ML estimates for known or invented materials (not calculations)

When the (0001) surface of HfTi3PtB7 (P-3m1) is calculated with an ML model of the study of adsorption in HSE06+D4 (starting from r2SCAN's structures), the C adsorption energy (HSE06+D4) is 3.5 eV. We ran ML-DFT-r2SCAN on a (112̄1) slab of PtZr₆As₂ (P6̄2m, #189) and found that its NH₃ adsorption energy using the regularized-restored SCAN (r²SCAN) functional is -1.5 eV.